Estimates, from a fitted model

Columns: ML-estimated band gap [eV]; ML-estimated thermal conductivity [W/mK]; ML-estimated shear modulus μ [GPa]; ML-estimated average volume per atom [Å³]
Tb0.0008Zn1.002Sb0.0272Te0.97 = 2.17 8.3 22.9 28.3
Ge0.72Sn0.28Se = 1.00 0.81 16.5 24.2
Sr3CdIr2O9 = 0.47 2.08 40.8 13.20
Ga2TeS4 = 2.29 1.50 20.9 23.6
Cs3Nb2AlSe11 = 1.49 0.58 9.1 31.6
HgZrSe4 = 1.23 0.87 18.3 25.6
CsZrAgS3 = 1.80 0.63 20.1 25.3
cubic Zr3Pt3Bi4 (I-43d) = 0.24 2.22 47.0 21.8
EuScAgS3 = 1.78 1.10 33.2 21.0
Y0.9985Ce0.0015AlO3 = 7.59 8.0 121 10.17
AlAgGeSe4 = 2.22 0.71 19.2 24.6
CsNaO6V2 (C2/c) = 2.96 1.54 15.5 16.71
NaS10As2Au3 = 1.93 1.23 10.8 23.7
CCuN2O7 = 3.31 2.32 10.0 12.99
Na2CdSnSe4 = 2.08 0.87 10.6 27.2
Se2P2O9 = 4.88 4.00 32.5 12.75
RbHoCr5Ga3S14 = 1.45 1.41 30.8 20.3
CaCr1.85Al0.15O4 = 2.97 4.78 104 10.40
SrBe2As2 = 1.36 8.7 49.4 18.95
Al0.05In0.95P = 1.48 19.3 33.9 25.1
Cs2ZnGe1.5Sn1.5S8 = 2.90 0.80 12.3 28.4
H8PdC6N4Br2F4 = 2.88 1.49 5.3 12.80
DyBe2Ga3Br16 = 4.26 0.63 6.3 31.9
BKSe4 = 2.45 1.21 8.4 26.0